Li4Y3Fe6Ag3O15 (C2/c)
functional: ML-r2SCAN
electronic contribution to the dielectric constant from r2SCAN: 5.8

CuInSeS (I212121)
functional: ML-r2SCAN and r2SCAN+rVV10
optical permittivity ε_opt: 10

CsRbNbAgO4 (P31c)
functional: ML-r2SCAN and r2SCAN+rVV10
optical permittivity ε_opt: 3.0

orthorhombic ZrNiO₃ (Pnma)
functional: ML-r2SCAN
electronic contribution to the dielectric constant from r2SCAN: 5.5

monoclinic Ba₃Sc₂P₄O₁₆ (P2₁/c)
functional: ML-HSE06
optical permittivity ε_opt: 2.8

orthorhombic Ga₄Co₂O₉ (Pnma)
functional: ML-HSE06
optical permittivity ε_opt: 4.5

triclinic Zn₂BeBaTe₂O₂ (P1)
functional: ML-r2SCAN
electronic contribution to the dielectric constant from r2SCAN: 5.7

tetragonal RhInNdCs₃S₆ (P4̄2₁c)
functional: ML-r2SCAN
optical permittivity ε_opt: 5.3

monoclinic Ac₂SiO₅ (C2/c)
functional: ML-PBE0
optical permittivity ε_opt: 3.2

monoclinic Al₁₅InC₈S₈ (C2)
functional: ML-HSEsol
optical permittivity ε_opt: 5.9

LiVCu2As2O9 (Cmcm)
functional: ML-HSE06
optical permittivity ε_opt: 3.9

hexagonal Ru₂CaO₆ (P6₃/mcm)
functional: ML-HSE06
optical permittivity ε_opt: 6.3